Estimates for ideal, clean interfaces

surrogate r2SCAN+rVV10 predicts that the Cu(110)/Sr4As2O(101) interface (remark: this method failed a lab check: work of separation) has a work of separation (WoS) of 1.49 J m-2. surrogate r2SCAN+rVV10 predicts that the YCu5(0001)/ThN(100) interface has a work of separation (WoS) of 2.15 J m-2. surrogate r2SCAN+rVV10 predicts that the CoSn2(100)/FeAl6(001) interface has a work of separation (WoS) of 2.14 J m-2. surrogate r2SCAN+rVV10 predicts that the TmTl(111)/Mo2GaC(0001) interface has a work of separation (WoS) of 3.23 J m-2. surrogate r2SCAN+rVV10 predicts that the Nb2AlC(0001)/ZrW2(111) interface has a work of separation (WoS) of 6.36 J m-2. surrogate r2SCAN+rVV10 gives Cmcm Ca3VN3(100) on Pbcn CaNb2O6(010) a work of separation (WoS) of 1.37 J m-2. surrogate r2SCAN+rVV10 gives the YN(100)/BaSe(100) interface a work of separation (WoS) of 0.54 J m-2. surrogate r2SCAN+rVV10 gives the ZrN(100)/MgPd(100) interface a work of separation (WoS) of 3.12 J m-2. surrogate r2SCAN+rVV10 predicts that the KLaTe2(0001)/CaI2(0001) interface has a work of separation (WoS) of 0.15 J m-2. surrogate r2SCAN+rVV10 gives the CaCO3(10-14)/SrCaSi(001) interface a work of separation (WoS) of 0.94 J m-2. surrogate r2SCAN+rVV10 gives the Pd2Si(10-10)/NbGa3(101) interface a work of separation (WoS) of 3.12 J m-2. surrogate r2SCAN+rVV10 gives the In(101)/Tb2O2Te(101) interface (remark: this method failed a lab check: work of separation) a work of separation (WoS) of 0.77 J m-2. surrogate r2SCAN+rVV10 predicts that the Y5Si3(0001)/CaIn2P2(0001) interface (remark: this method failed a lab check: work of separation) has a work of separation (WoS) of 2.28 J m-2. surrogate r2SCAN+rVV10 gives the TiRu(111)/TiN(100) interface a work of separation (WoS) of 2.64 J m-2. surrogate r2SCAN+rVV10 predicts that Fm-3m TbN(100) on P21/m TiS3(101) has a work of separation (WoS) of 0.91 J m-2. surrogate r2SCAN+rVV10 predicts that the Pt(111)/PrOCl(001) interface (remark: this method failed a lab check: work of separation) has a work of separation (WoS) of 0.64 J m-2. surrogate r2SCAN+rVV10 gives I41md NbAs(101) on I-42d CuInTe2(103) (remark: this method failed a lab check: work of separation) a work of separation (WoS) of 1.77 J m-2. surrogate r2SCAN+rVV10 gives the HfSiS(001)/TaC(100) interface a work of separation (WoS) of 0.76 J m-2. surrogate r2SCAN+rVV10 predicts that the La2Pd2O5(100)/hexagonal MoS2(0001) interface has a work of separation (WoS) of 0.47 J m-2. surrogate r2SCAN+rVV10 gives Zn(0001) on B-ended Mo2B(001) (CuAl2 structure) (remark: this method has passed no lab check, and failed one on pairs that react) an interfacial cleavage energy of 2.32 J m-2. surrogate r2SCAN+rVV10 gives the Dy(0001)/GaP(110) interface (remark: this method failed a lab check: work of separation) a work of separation (WoS) of 2.52 J m-2. surrogate r2SCAN+rVV10 gives the NbC(100)/CeO2(110) interface (remark: this method failed a lab check: work of separation) a work of separation (WoS) of 1.59 J m-2. surrogate r2SCAN+rVV10 predicts that F-43m HoNiSb(110) on Fm-3m Li2Te(110) has a work of separation (WoS) of 1.19 J m-2. surrogate r2SCAN+rVV10 gives P63/mmc Ti(0001) on Fm-3m ZrO2(111) (remark: this method failed a lab check: work of separation) a work of separation (WoS) of 2.76 J m-2. surrogate r2SCAN+rVV10 gives the LaGa2(10-12)/ZnSe2(100) interface (remark: this method failed a lab check: work of separation) a work of separation (WoS) of 2.91 J m-2. surrogate r2SCAN+rVV10 gives the ScRh3(100)/ScAlN2(010) [wurtzite (10-10)] interface (remark: this method failed a lab check: work of separation) a work of separation (WoS) of 2.77 J m-2. surrogate r2SCAN+rVV10 gives the NbAs(001)/LaCuOS(001) interface (remark: this method failed a lab check: work of separation) a work of separation (WoS) of 2.46 J m-2. surrogate r2SCAN+rVV10 predicts that the PtCoO2(01-12)/NiB(010) interface has a work of separation (WoS) of 2.04 J m-2. surrogate r2SCAN+rVV10 gives Fm-3m Ag(100) on F-43m ZnSe(110) (remark: this method failed a lab check: work of separation) a work of separation (WoS) of 0.78 J m-2. surrogate r2SCAN+rVV10 gives the MoB2(01-12)/Ru7B3(10-10) interface a work of separation (WoS) of 4.74 J m-2. surrogate r2SCAN+rVV10 gives the CuInSe2(101)/MgBr2(0001) interface a work of separation (WoS) of 0.16 J m-2. surrogate r2SCAN+rVV10 gives the WSi2(001)/ZnO(10-10) interface (remark: this method failed a lab check: work of separation) a work of separation (WoS) of 2.41 J m-2.